Estimates for ideal, clean interfaces

| crystal | functional | remark | work of separation [J/m²] |
|---|---|---|---|
| TaGe2(0001) (P6_222) on a HfGeO4(103) (I4_1/a) substrate | ML-estimated r2SCAN+rVV10 | this method failed a lab check: work of separation | 1.8 |
| LiPd(0001) (P-6m2) on a TiSi(001) (Pnma) substrate | ML-estimated r2SCAN+rVV10 | - | 3.3 |